Surrogate-model predictions

surrogate r2SCAN+rVV10 predicts that Fm-3m Ni(111) on P-3m1 CaCd2As2(0001) (remark: this method failed a lab check: work of separation) has a work of separation per unit area of 1.77 J m-2.
surrogate r2SCAN+rVV10 gives the P6_3/mmc Ru(0001)/Pm-3m ThTe(111) interface a work of separation per unit area of 3.41 J m-2.
surrogate r2SCAN+rVV10 gives the I4/mmm CaO2(001)/Pnma Sr3SiO(010) interface a work of separation per unit area of 1.36 J m-2.
surrogate r2SCAN+rVV10 predicts that the Pm-3m HoHg(100)/P6_3/mmc Ti3AlC2(0001) interface has a work of separation per unit area of 3.3 J m-2.
surrogate r2SCAN+rVV10 predicts that the Cmc2_1 MoP2(021)/Fm-3m ThSe(100) interface has a work of separation per unit area of 1.9 J m-2.
surrogate r2SCAN+rVV10 predicts that the R-3m Bi3Se4(0001)/Pm-3m VTc(110) interface has a work of separation per unit area of 2.58 J m-2.
surrogate r2SCAN+rVV10 gives the P6_3/mmc BaAgSb(10-10)/Ama2 Sr2SnS4(010) interface a work of separation per unit area of 0.93 J m-2.
surrogate r2SCAN+rVV10 gives the Fd-3m LiGa(110)/Fd-3m YPt2(110) interface a work of separation per unit area of 2.63 J m-2.
surrogate r2SCAN+rVV10 predicts that the Cmcm CaAg(010)/Cmcm HfGe2(021) interface has a work of separation per unit area of 1.67 J m-2.
surrogate r2SCAN+rVV10 predicts that the Pm-3m YMg(100)/P6_3/mmc Ti3AlC2(0001) interface has a work of separation per unit area of 2.64 J m-2.
surrogate r2SCAN+rVV10 predicts that Pm-3m SrTl(110) on Pm-3m RbGeI3(110) (remark: this method failed a lab check: work of separation) has a work of separation per unit area of 0.73 J m-2.
surrogate r2SCAN+rVV10 gives LaPO4(010) with an Y(0001) overlayer (remark: this method failed a lab check: a work of adhesion's change between two substrates) an interface separation energy of 0.98 J m-2.
surrogate r2SCAN+rVV10 gives the Fm-3m CdF2(110)/Fm-3m Li2Se(111) interface a work of separation per unit area of 1.2 J m-2.
surrogate r2SCAN+rVV10 predicts that the Pbca ZnAs(010)/P-3m1 BaMg2Sb2(10-11) interface has a work of separation per unit area of 0.83 J m-2.
surrogate r2SCAN+rVV10 gives the Fm-3m Co2FeGa(100)/Pnma BiCuS2(001) interface (remark: this method failed a lab check: work of separation) a work of separation per unit area of 1.94 J m-2.
surrogate r2SCAN+rVV10 predicts that the P4/mmm CoPt(001)/C2/m Al2O3(100) interface (remark: this method failed a lab check: work of separation) has a work of separation per unit area of 0.68 J m-2.
surrogate r2SCAN+rVV10 gives the Fm-3m NaI(100)/Fm-3m PbS(100) interface a work of separation per unit area of 0.23 J m-2.
surrogate r2SCAN+rVV10 gives I-42d CuInSe2(101) on P-4m2 AlInAs2(100) [zincblende (110)] a work of separation per unit area of 0.75 J m-2.
surrogate r2SCAN+rVV10 predicts that PtSi(210) with a Rh(111) overlayer (remark: this method has passed no lab check, and failed one on pairs that react) has an interface separation energy of 3.55 J m-2.
surrogate r2SCAN+rVV10 gives Co(0001) on RuSi(110) (caesium chloride structure) (remark: this method has passed no lab check, and failed one on pairs that react) an interface separation energy of 3.82 J m-2.
surrogate r2SCAN+rVV10 gives the P3_121 BaZnO2(10-10)/I-42d ZnSnAs2(101) interface a work of separation per unit area of 0.91 J m-2.
surrogate r2SCAN+rVV10 predicts that the Pm-3m NiAl(111)/Fm-3m SrCl2(110) interface (remark: this method failed a lab check: work of separation) has a work of separation per unit area of 0.76 J m-2.
surrogate r2SCAN+rVV10 predicts that the Pnma Ni2Si(001)/I4/mmm TiAl3(101) interface has a work of separation per unit area of 4.59 J m-2.
surrogate r2SCAN+rVV10 predicts that the P6_3/mmc Pm(0001)/Fm-3m SnTe(100) interface (remark: this method failed a lab check: work of separation) has a work of separation per unit area of 2.13 J m-2.
surrogate r2SCAN+rVV10 gives the I4_1/a CaZnF4(101)/P-3m1 MgO2H2(0001) interface a work of separation per unit area of 0.67 J m-2.
surrogate r2SCAN+rVV10 predicts that the Fm-3m K2S(110)/R-3c AlF3(01-12) interface has a work of separation per unit area of 0.43 J m-2.
surrogate r2SCAN+rVV10 gives the I4/mmm TiGa3(112)/I4/mmm Gd2BiO2(001) interface a work of separation per unit area of 2.08 J m-2.
surrogate r2SCAN+rVV10 predicts that the Im-3m Mo(110)/Cmcm HfTe5(010) interface has a work of separation per unit area of 1.75 J m-2.
surrogate r2SCAN+rVV10 predicts that the Pbam Y4C5(100)/P-31m InSiTe3(0001) interface (remark: this method failed a lab check: work of separation) has a work of separation per unit area of 1.16 J m-2.
surrogate r2SCAN+rVV10 gives the Pm-3m NdCd(110)/P-3m1 SrMg2As2(0001) interface (remark: this method failed a lab check: work of separation) a work of separation per unit area of 1.2 J m-2.
surrogate r2SCAN+rVV10 predicts that the R3m MoS2(0001)/R-3c Cr2O3(0001) interface has a work of separation per unit area of 0.52 J m-2.
surrogate r2SCAN+rVV10 predicts that the Fm-3m PbF2(111)/R-3m CdCN2(01-12) interface has a work of separation per unit area of 0.63 J m-2.